ML estimates for known or invented materials (not calculations)

With ML-r2SCAN with HSE06 band edges, we obtain for a vacancy on the silver sublattice (V_Ag) in cubic Cr4GaAgSe8 in F-43m, cubic (in the growth that favours it most) (remark: further charges may be stable) a defect formation energy at mid-gap of 0.32 eV.

Calculations on a magnesium dopant on an actinium site (Mg_Ac) in orthorhombic Ga4Ac2O9 in Pbam, orthorhombic (in the growth that favours it most) with ML-r2SCAN with HSE06 band edges (remark: further charges may be stable) yield a defect formation energy at mid-gap of 1.73 eV.

Calculations on a vanadium dopant on a bismuth site in orthorhombic Bi2Se3 in Pnma, orthorhombic with an ML model of the study of a defect (r2SCAN+rVV10, against HSE06's band edges) (remark: further charges may be stable) yield a defect formation energy (DFE) with EF at the center of the band gap, under defect-favoring growth conditions of 1.13 eV.

Calculations on Ga on Ge's site in CuInGeSe4 in I-4 (in the growth that favours it most) with ML-r2SCAN+rVV10 with HSE06 band edges (remark: further charges may be stable) yield a defect formation energy at mid-gap of 0.14 eV.

Calculations on Au on Hg's site in HgS in P3221 with an ML model of the study of a defect (r2SCAN+rVV10, against HSE06's band edges, with one trapped carrier's self-interaction removed) (remark: further charges may be stable) yield a defect formation energy (DFE) with EF at the center of the band gap, under defect-favoring growth conditions of 0.55 eV.

With ML-r2SCAN with HSE06 band edges, we obtain for a vacancy on the germanium sublattice (V_Ge) in monoclinic Sr3GeTi2O9 in Cm, monoclinic (in the growth that favours it most) (remark: further charges may be stable) a defect formation energy at mid-gap of 2.15 eV.

With ML-r2SCAN with HSE06 band edges, we obtain for interstitial O in CaCO3 in R-3c (in the growth that favours it most) (remark: further charges may be stable) a defect formation energy at mid-gap of 1.73 eV.

Calculations on interstitial Sb in GaAl3Sb4 in P-43m (in the growth that favours it most) with ML-r2SCAN with HSE06 band edges (remark: further charges may be stable) yield a defect formation energy at mid-gap of 3.31 eV.